Surrogate-model predictions

Compound; Functional; Remark; Result
cubic RuAl (111)/orthorhombic Zr2Se (010); ML-estimated r²SCAN+rVV10; -; work of separation per unit area 4.3 J m⁻²
Pm-3m LuMg(110) on Fm-3m TaC(100); ML-estimated r²SCAN+rVV10; -; work of separation per unit area 2.78 J m⁻²
hexagonal Pm (0001)/cubic BaS (100); ML-estimated r²SCAN+rVV10; this method failed a lab check: work of separation; work of separation per unit area 0.9 J m⁻²
tetragonal Ag2BaGeS4 (100)/tetragonal Sr4As2O (110); ML-estimated r²SCAN+rVV10; -; work of separation per unit area 0.59 J m⁻²
fcc Th (110)/tetragonal YPO4 (110); ML-estimated r²SCAN+rVV10; this method failed a lab check: work of separation; work of separation per unit area 1.05 J m⁻²
tetragonal WO3 (001)/orthorhombic Ca3VN3 (100); ML-estimated r²SCAN+rVV10; -; work of separation per unit area 1.33 J m⁻²
tetragonal CoSn2 (101)/hexagonal PtSn (10-10); ML-estimated r²SCAN+rVV10; -; work of separation per unit area 1.53 J m⁻²
tetragonal Y2BiO2 (001)/skutterudite IrAs3 (100); ML-estimated r²SCAN+rVV10; this method failed a lab check: work of separation; work of separation per unit area 2.63 J m⁻²
CsCl-type NdCd (110)/TaN (10-11) (P-62m); ML-estimated r²SCAN+rVV10; -; work of separation per unit area 2.64 J m⁻²
B2 PrMg (100)/rhombohedral Bi2Te2Se (0001); ML-estimated r²SCAN+rVV10; this method failed a lab check: work of separation; work of separation per unit area 1.9 J m⁻²
Mo(110) on ThO2(110) (fluorite structure); ML-estimated r²SCAN+rVV10; this method failed a lab check: a work of adhesion's change between two substrates; interface separation energy 1.36 J m⁻²
P63/mmc V2AlC(0001) on P4/nmm Ta2Se(001); ML-estimated r²SCAN+rVV10; -; work of separation per unit area 2.18 J m⁻²
R-3m Y2C(0001) on P-3m1 BaMg2Sb2(0001); ML-estimated r²SCAN+rVV10; this method failed a lab check: work of separation; work of separation per unit area 1.32 J m⁻²
hexagonal Nb2GaC (0001)/cubic TiIr3 (110); ML-estimated r²SCAN+rVV10; -; work of separation per unit area 6.21 J m⁻²
orthorhombic BaSiN2 (010)/orthorhombic TlF (100); ML-estimated r²SCAN+rVV10; -; work of separation per unit area 0.35 J m⁻²
rhombohedral Pt2Te3 (0001)/tetragonal TlInSe2 (100); ML-estimated r²SCAN+rVV10; this method failed a lab check: work of separation; work of separation per unit area 0.29 J m⁻²
hexagonal MgB2 (10-11)/cubic NbO (100); ML-estimated r²SCAN+rVV10; -; work of separation per unit area 3.45 J m⁻²
F-43m ScNiBi(110) on Imma Zn2SnO4(100) [spinel (110)]; ML-estimated r²SCAN+rVV10; -; work of separation per unit area 2.17 J m⁻²
tetragonal Zr2Si (101)/orthorhombic CrB (111); ML-estimated r²SCAN+rVV10; -; work of separation per unit area 3.7 J m⁻²
bcc W (110)/orthorhombic Pd3Te2 (010); ML-estimated r²SCAN+rVV10; -; work of separation per unit area 3.2 J m⁻²
P63/mmc Os(0001) on Fd-3m ScNi2(111); ML-estimated r²SCAN+rVV10; -; work of separation per unit area 5.26 J m⁻²
cubic YZn (100)/tetragonal W5Si3 (110); ML-estimated r²SCAN+rVV10; -; work of separation per unit area 3.49 J m⁻²
cubic LaNi2 (110)/tetragonal Cu2ZnGeS4 (110); ML-estimated r²SCAN+rVV10; this method failed a lab check: work of separation; work of separation per unit area 2.54 J m⁻²
CoAl (110)/Sr-terminated SrHfO3 (101) stack; ML-estimated r²SCAN+rVV10; this method failed a lab check: a work of adhesion's change between two substrates; interface separation energy 1.24 J m⁻²